Learned estimates of DFT results.

Calculations on the a-SiO₂/a-HfO₂ interface with Pb–Nb oxide interlayer (cation ratio 75:25) with ML-DFT (r2SCAN) (remark: a learned potential made the glass; this method failed a lab check; the HfO2 is largely crystalline) yield a Vt shift of -0.73 V.